largely disordered HfSb/a-HfO2 interface, interfacial oxygen 4.5 nm⁻²
functional: ML-r²SCAN
remark: a learned potential made the glass; this method failed a lab check
eWF: 3.71 eV

interface of KTaxNb1−xO3 (x = 0.75) with BaxCa1−xSnO3 (x = 0.5) on a (001) SrSn0.5Ti0.5O3 substrate
functional: an ML model of a dielectric-dependent hybrid + SOC
remark: this method failed a lab check
barrier height for holes going from the first layer to the second layer: 0.51 eV

ErGa2 deposited on α-Ga2O3(0001)
functional: ML-r²SCAN
areal energy density of the interface: -2.01 J/m²

TiZrOs (space group Cmcm), (031) surface
functional: ML-r²SCAN
electron work function: 3.83 eV

LuPd(110) [Pm-3m] contact on InGaAs2(100) [P-4m2] [zincblende (110)]
functional: ML-r2SCAN+rVV10 with HSE06 band edges
remark: this method failed a lab check
electron injection barrier: -0.06 eV

alpha-NaFeO2-type KBiS2, (01-12) surface
functional: ML-r2SCAN+rVV10
VBM depth below vacuum: 4.88 eV

NiGa2SnN4 (space group I-4)
functional: ML-r²SCAN
elastic shear modulus: 76 GPa

a-(Nb2O5)0.653(GeO2)0.281(SiO2)0.066
functional: ML-r2SCAN+rVV10
remark: a learned potential made the glass
per-atom formation energy: -2.67 eV/atom

Cu1 O6 Sb1 Sr2 (space group P-1)
functional: ML-HSE
estimated energy gap: 2.04 eV

Na3 P2 Tm1 (space group P-3m1)
functional: ML-r²SCAN
average lattice thermal conductivity κ_L at room temperature without isotope scattering (Boltzmann transport equation, r2SCAN): 1.95 W/m·K

As2 H6 O18 P4 Pu3 (space group Pnma), neutral vacancy on the As sublattice, in the arsenic-rich limit
functional: ML-r2SCAN+rVV10
ΔE_f: 1.82 eV

Be1 Se4 Zn3 (space group P-43m)
functional: ML-r2SCAN and HSE06
low-frequency dielectric constant: 8.8

ErPt2 deposited on 4H-SiC(0001)
functional: ML-r²SCAN
areal energy density of the interface: 1.19 J/m²

Sr6AlAs5 (space group P63/mcm), at 300 K
functional: ML-r²SCAN
κ_L (isotopically pure): 1.51 W/m·K

bilayer TaTe2
functional: ML-r2SCAN+rVV10
remark: this method failed a lab check
work of adhesion (W_ad): 0.413 J/m²

Ba1 Cu2 Ge1 S4 (space group P3221), antisite Cu on the Ba sublattice, growth conditions most conducive to defect formation
functional: ML-r2SCAN with HSE06 band edges
remark: further charges may be stable
formation energy with the Fermi level at midgap: 1.27 eV

Ba1 Be1 O2 (space group Cmce)
functional: ML-r2SCAN+rVV10
effective mass of a hole (m*_h): 2.24 m_e

double-layer AgCSeO3F3
functional: ML-r2SCAN+rVV10
remark: this method failed a lab check
work of adhesion (W_ad): 0.191 J/m²

Nb2VMn5B2 (space group P4/mbm)
functional: ML-r²SCAN
elastic shear modulus: 123 GPa

Ge1 Li2 Te4 Zn1 (space group I-4), (100) surface
functional: ML-RPBE
RPBE adsorption energy of O: 0.66 eV

a-(La2O3)0.639(ZrO2)0.23(HfO2)0.131
functional: ML-r²SCAN
remark: a learned potential made the glass
total dielectric constant (electronic + ionic): 26.1

Hg3 In2 Te6 (space group C2), carriers: holes
functional: ML-HSE06 with spin-orbit coupling where it matters, averaged at 300 K, over all directions
average hole effective mass (HSE06): 0.40 m_e

RhGe deposited on AlN(000-1)
functional: ML-r2SCAN with HSE06 band edges
remark: this method failed a lab check
electron injection barrier: 2.97 eV

amorphous Si62C21Y17 oxynitride with 11% N
functional: ML-r²SCAN
remark: a learned potential made the glass
ΔE_form: -2.75 eV/atom